Properties predicted by machine learning for real and hypothetical materials (not simulated directly)

Calculations on InPbCsBr6 (No. 149) with ML-r2SCAN+U+rVV10 yield a m*h,∥c of 20.7 m_e.

With ML-DFT-r2SCAN, we obtain for NaF2 (No. 140) a m*h,∥c of 5.3 m_e.

Calculations on SnRa2S4 (No. 40) with ML-r2SCAN+rVV10 yield a m*h,∥c of 2.73 m_e.

Calculations on LaSCN (Pbcm) with ML-DFT-r2SCAN yield a m*h,∥c of 0.76 m_e.

Calculations on LaC6N9 (No. 63) with ML-DFT-r2SCAN yield a m*h,∥c of 6.7 m_e.

Calculations on ZrSnSe3 (Pnma) with ML-r2SCAN+rVV10 yield a m*h,∥c of 1.76 m_e.

With ML-DFT-r2SCAN, we obtain for NaRuF4 (P21/c) a m*h,∥c of 7.5 m_e.

With ML-r2SCAN+rVV10, we obtain for BiZnSr2P (No. 11) a m*h,∥c of 0.52 m_e.